ML-r²SCAN with HSE06's shift gives a-Ag₁₆Ge₃₄S₅₀ (at.%) (remark: a learned potential made the glass; this method failed a lab check) a predicted Tauc gap of 1.27 eV.

ML-r²SCAN with HSE06's shift predicts that a-(Ta₂O₅)₀.₆₆₇(ZrO₂)₀.₂(HfO₂)₀.₁₃₃ (remark: a learned potential made the glass; this method failed a lab check) has a predicted Tauc gap of 4.70 eV.

ML-r²SCAN with HSE06's shift gives a-(ZnO)₀.₄(WO₃)₀.₂₉(GeO₂)₀.₂₃(SnO₂)₀.₀₈ (remark: a learned potential made the glass; this method failed a lab check) a predicted Tauc gap of 4.12 eV.

ML-r²SCAN with HSE06's shift gives a-Si₀.₉₁Ba₀.₀₉O₀.₆₃₉N₀.₈₄₇ (remark: a learned potential made the glass; this method failed a lab check) a predicted Tauc gap of 4.84 eV.

ML-r²SCAN with HSE06's shift predicts that amorphous Si69Al22Zn9 oxide (remark: a learned potential made the glass; this method failed a lab check) has a predicted Tauc gap of 5.79 eV.

ML-r²SCAN with HSE06's shift gives a-Al₀.₅₃La₀.₄₇O₀.₆₈₉N₀.₅₄₁ (remark: a learned potential made the glass; this method failed a lab check) a predicted Tauc gap of 3.52 eV.

ML-r²SCAN with HSE06's shift predicts that amorphous As26Si74 (remark: a learned potential made the glass; this method failed a lab check) has a predicted Tauc gap of 1.35 eV.

ML-r²SCAN with HSE06's shift predicts that a-(HfO₂)₀.₉₆(SrO)₀.₀₄ (remark: a learned potential made the glass; this method failed a lab check) has a predicted Tauc gap of 5.49 eV.

ML-r²SCAN with HSE06's shift gives a-Hf₅₅Si₁₄S₃₁ (at.%) (remark: a learned potential made the glass; this method failed a lab check) a predicted Tauc gap of 2.86 eV.

ML-r²SCAN with HSE06's shift gives a-(Nb₂O₅)₀.₆₃₉(MgO)₀.₃₆₁ (remark: a learned potential made the glass; this method failed a lab check) a predicted Tauc gap of 4.26 eV.

ML-r²SCAN with HSE06's shift gives amorphous Hf45La26Ti21Si8 oxide (remark: a learned potential made the glass; this method failed a lab check) a predicted Tauc gap of 4.52 eV.

ML-r²SCAN with HSE06's shift gives amorphous Si72Nb18Co10 oxynitride with 36% N (remark: a learned potential made the glass; this method failed a lab check) a predicted Tauc gap of 3.54 eV.

ML-r²SCAN with HSE06's shift gives a-(La₂O₃)₀.₃₆₇(Y₂O₃)₀.₁₉₅(HfO₂)₀.₂₁₉(TiO₂)₀.₂₁₉ (remark: a learned potential made the glass; this method failed a lab check) a predicted Tauc gap of 4.69 eV.

ML-r²SCAN with HSE06's shift gives a-(SiO₂)₀.₄₈(Sc₂O₃)₀.₁₉₃(Al₂O₃)₀.₁₄(ZrO₂)₀.₁₈₇ (remark: a learned potential made the glass; this method failed a lab check) a predicted Tauc gap of 5.74 eV.

ML-r²SCAN with HSE06's shift predicts that a-Ge₁₄Te₂₃Se₅₆S₇ (at.%) (remark: a learned potential made the glass; this method failed a lab check) has a predicted Tauc gap of 1.20 eV.

ML-r²SCAN with HSE06's shift gives a-Sb₆₁S₃₉ (at.%) (remark: a learned potential made the glass; this method failed a lab check) a predicted Tauc gap of 0.60 eV.